Estimates, from a fitted model

Columns: ML-estimated formation enthalpy [eV per atom]; ML-estimated Debye temperature [kelvins]; ML-estimated Young's modulus [gigapascals]
NaPrCl4: -2.5 223 31
Nb1.6Mo0.4O: -1.5 447 300
Ba3As2Cl3O2F9: -2.8 232 40
Cs7GeI3O13: -1.5 170 28
RbTl: -0.22 107 16
Li4As3H6ClO11: -1.6 365 43
Mn3Tl: 0.07 243 100
Sr3N2 (strontium nitride): -0.70 292 69